| Formula | Space group | System | Theory | Wigner coherence term as a percentage of total κ_L |
|---|---|---|---|---|
| NiMnIn2O6 | R3 | at 300 K | ML-r2SCAN+U | 2.7 |